However they are worded, all statements below give machine-learned estimates of the named method's results, not calculations or measurements. Some random noise has been added.

With the ML-estimated HSE06 functional, the defect-pair binding energy (all species neutral, positive for attraction) for CeO2 containing one Co atom in place of a host Ce atom and one Sb atom in place of a host O atom as nearest neighbours works out to 5.80 eV.
According to ML-estimated r2SCAN+rVV10, the interfacial work of separation (both surfaces relaxed, impurity retained by the one that binds it more strongly) for a film of Ir(111) on V-ended aluminium diboride-type VB2(0001) with F at a coverage of 1/4 ML at the interface (remark: this method has passed no lab check, and failed one on pairs that react) equals 3.3 J/m2.
Within the ML-estimated r2SCAN+rVV10 approximation, the separation energy per unit area (after relaxation, impurity kept on the side that minimizes the energy) for a layer of Bi(0001) on a substrate of molybdenum disilicide-type MoSi2(101) with Cl at an areal density of 9.7 nm^-2 sandwiched between them (remark: this method has passed no lab check, and failed one on pairs that react) takes the value about 0.3 J/m2.
For an extra Cu atom between lattice sites where Ni3Sb meets Si(111) (remark: an idealized interface), we find the ML-estimated r2SCAN bulk-to-interface transfer energy (dopant energy at the best interface site minus that in the semiconductor) to be -1.7 eV.
Property: impurity-modified work of separation; system: Sb(0001) bonded to Zr-ended aluminium diboride-type ZrB2(0001) with 1.2e15 B atoms per square centimetre in between (remark: not checked against measurements); ML-estimated r2SCAN value: about 1.2 J/m².
Applied to a pair of adjacent defects in bulk 2H-MoS2 comprising O on the S sublattice and substitutional Pd on the Mo site, ML-estimated HSE06 gives the neutral-pair binding energy as 0.04 eV.
With the ML-estimated r2SCAN functional, the separation energy per unit area (after relaxation, impurity kept on the side that minimizes the energy) for α-MoB-type MoB(112) covered first with H at a dose of 1.4e15 cm^-2 and then with Cu(001) (remark: not checked against measurements) works out to 1.5 J/m2.
[ML-estimated r2SCAN] The relaxed work of separation (cost per unit area of detaching the film, with the impurity on the more favourable face) for Cd(0001) on HfO2(001) (baddeleyite structure) with 11.4 F atoms per square nanometre trapped beneath the film (remark: not checked against measurements) is about 1.5 J/m2.
For one Bi atom in place of a host C atom in the first coordination shell of a single Te atom replacing C in 4H-SiC (remark: all defects neutral), the defect-pair binding energy expected from ML-estimated HSE06 is about -0.2 eV.
The ML-estimated HSE06 prediction for the pair binding strength (energy by which the neutral pair lies below its separate neutral constituents) of the Cu_i defect and Ru occupying one Cd site on neighbouring sites in CdTe (F-43m) is 0.93 eV.
The ML-estimated HSE06 value of the total binding energy (fully separated minus clustered, neutral charge states throughout) for a monovacancy with two C substituted in its first shell in Si is 1.1 eV.
For a system consisting of substitutional B on the Ge site next to a single N atom replacing O in rutile GeO2, the ML-estimated HSE06 neutral complex binding energy is 0.97 eV.
Our ML-estimated HSE06 estimate of the defect-pair binding energy for an added B atom on top of the layer paired with Cl substituting for Se at nearest-neighbour distance in monolayer WSe2 (remark: all defects neutral) is 2.80 eV.
Property: work of separation after relaxation; system: Rh(001) in contact with HfO2(101) (tetragonal zirconia structure) across an interface containing 7.4 C atoms per square nanometre (remark: this method failed a lab check: a work of adhesion's change between two substrates); ML-estimated r2SCAN+rVV10 value: 1.1 J/m².
The ML-estimated r2SCAN result for the bulk-to-interface segregation energy of a single Pd interstitial at the interface of Si(110) with an overlayer of CuAl (relaxed from COD 9017528) (remark: an idealized interface) is -2.6 eV.
Result for Fe at a site normally held by W and a single Li adatom side by side in monolayer WSe2 (remark: all defects neutral), ML-estimated HSE06 level, defect-pair binding energy: 1.4 eV.
Evaluating the work of separation (relaxed separated slabs minus the joined interface, per unit area, with the impurity on its preferred side) for the Re(0001)/WO3(010) (monoclinic tungsten trioxide structure) interface after the addition of 9.9e14 atoms/cm² of H (remark: this method failed a lab check: a work of adhesion's change between two substrates) with ML-estimated r2SCAN+rVV10 gives 0.8 J/m².
